Estimates, from a fitted model

ML-estimated elastic stiffness c_44 [GPa]:
CuP, 49.0
TmO, 71
CaNb3V3H2O17, 37.6
Fe0.08Ni0.92 (Fm-3m), 130
Ni3.04Al0.88Ta0.0792As0.0008, 127
ordered Rb1.5Na0.5CrO4 (P-3m1), 14.3